Estimates from a network trained on simulations for real and hypothetical materials (not simulated directly).

We ran ML-r2SCAN meta-GGA on V2InB2 (space group Cmmm) and found that its stiffness coefficient c13 is 93 GPa.
We ran ML-r2SCAN+rVV10 on FZrRh2Ge2 (space group P4mm) and found that its interband part of Im ε(ω) at a photon energy of 0.5 eV is 19.7.